Estimates, from a fitted model

# ML-estimated thermal conductivity [W/(m K)]; ML-estimated highest phonon frequency [cm^-1]; ML-estimated melting temperature [K]; ML-estimated enthalpy of formation [eV/atom]
Ba<sub>3</sub>Nb<sub>2</sub>B<sub>2</sub>Rh<sub>2</sub>O<sub>14</sub> | 1.95 1200 1744 -2.7
Ba<sub>4</sub>AlB<sub>3</sub>O<sub>10</sub> (Cm) | 1.86 1300 1623 -3.2
Re3S4Cl | 2.32 490 1161 -0.65
Ba2NiAs2O8 | 2.16 920 1690 -2.2
CsLaSe<sub>2</sub> | 1.46 160 1608 -2.0
NdAgP<sub>2</sub> | 14.1 300 1459 -0.9
Pt<sub>0.14</sub>Cu<sub>0.86</sub>O | 4.30 600 1352 -0.75
AsMoNi | 6.2 300 1515 -0.30
Ga<sub>2</sub>Ge<sub>2</sub>O<sub>7</sub> | 7.9 990 1584 -2.1
Ga2Bi3PbBrO8 | 1.06 700 1244 -1.5
YbNdYTmSi<sub>4</sub>O<sub>14</sub> | 3.46 1100 2091 -3.5
Cu<sub>3</sub>NbS<sub>3.67</sub>Se<sub>0.33</sub> | 3.11 430 1390 -0.70
B<sub>2</sub>Si<sub>2</sub>O<sub>7</sub> | 8.4 1400 1220 -2.9
selenium(VI) fluoride (SeF<sub>6</sub>) | 1.47 840 154 -1.6
KLaSn<sub>6</sub>Mo<sub>5</sub>O<sub>26</sub> | 3.47 890 1483 -2.1
LiNb<sub>3</sub>Tl<sub>9</sub>BiSe<sub>14</sub> | 0.289 340 918 -0.61
Mn<sub>0.9</sub>Mo<sub>0.1</sub>O<sub>2.16</sub>H<sub>0.32</sub> | 2.96 1600 1357 -1.8
Ge2Rh | 15.2 270 1253 -0.41
Ni<sub>0.0072</sub>Ir<sub>0.58</sub>Rh<sub>0.3528</sub>Se<sub>2</sub> | 3.34 260 1399 -0.43
CsLiO | 1.39 550 913 -1.6
Al0.06Ga0.94P | 34.0 410 1606 -0.53
VSiO3 | 7.4 950 1921 -2.8
BaTa<sub>2</sub>Co<sub>2</sub>S<sub>8</sub> | 1.12 420 1441 -1.2
Rb<sub>3</sub>Sc<sub>2</sub>Br<sub>9</sub> | 0.67 260 949 -2.1